| Crystal | Symmetry | Functional | Spin-orbit-induced spin splitting in the conduction band [meV] |
|---|---|---|---|
| TlAuSe2 | P4/mbm, #127 | ML-r²SCAN + spin-orbit coupling | 0.0 |
| MgZn5O6 | Cmc2_1, #36 | ML-r²SCAN + spin-orbit coupling | 0.0 |
| Y(SeO4)F | C2/m, #12 | ML-r²SCAN + spin-orbit coupling | 0.0 |
| C18H14ClPO4 | P-1, #2 | ML-r²SCAN + spin-orbit coupling | 0.0 |
| KAg3S2 | Fd-3m, #227 | ML-r²SCAN + spin-orbit coupling | 0.0 |
| BaMg2MoN4 | Pmn21 | ML-r²SCAN + spin-orbit coupling | 0.3 |
| LaSmTa2O8 | P21 | ML-r²SCAN + spin-orbit coupling | 10.3 |
| NdSc(PO4)2 | P-3, #147 | ML-r²SCAN + spin-orbit coupling | 0.0 |
| Ca2SnSbP | P2_1/m, #11 | ML-r²SCAN + spin-orbit coupling | 0.0 |
| Cs3Hg2Cl2F5 | I4/mmm, #139 | ML-r²SCAN + spin-orbit coupling | 0.0 |
| BaZn3GaBiTeO9 | P-1, #2 | ML-r²SCAN + spin-orbit coupling | 0.0 |
| Na2CaMgSb2 | P-4m2, #115 | ML-r²SCAN + spin-orbit coupling | 0.0 |
| IrV3O9 | P-1, #2 | ML-r²SCAN + spin-orbit coupling | 0.0 |
| KIn5Se8 | I-43d | ML-r²SCAN + spin-orbit coupling | 0.0 |
| Rb2BeF4 | Pnma, #62 | ML-r²SCAN + spin-orbit coupling | 0.0 |
| LaMoGaO6 | P2_1/c, #14 | ML-r²SCAN + spin-orbit coupling | 0.0 |